* VAlY5BP (Pnma): ML-DFT (r2SCAN) α_s (opaque sample) 51.4 %